Output of a DFT surrogate for possibly hypothetical materials (not calculations):

Compound & Theory & Result \\
\hline
Fm-3m Mg2Si(110) on Pnma Ca2GeO4(010) & ML-r2SCAN+rVV10 with HSE06 band edges & valence-band offset (Mg$_{2}$Si minus Ca$_{2}$GeO$_{4}$) 4.5 eV \\
lead sulfide (100)/barium stannate (110) interface & ML-r2SCAN+rVV10 with HSE06 band edges & valence-band offset (PbS minus BaSnO$_{3}$) 2.8 eV \\
sodium bromide (100)/CaMg$_{2}$As$_{2}$(0001) interface & ML-r2SCAN+rVV10 with HSE06 band edges & valence-band offset (NaBr minus CaMg$_{2}$As$_{2}$) -3.5 eV \\
iron disulfide (100)/Sr$_{3}$BiN(100) interface, coincidence cell 3 & ML-r2SCAN+rVV10 with HSE06 band edges & valence-band offset (FeS$_{2}$ minus Sr$_{3}$BiN) -1.8 eV \\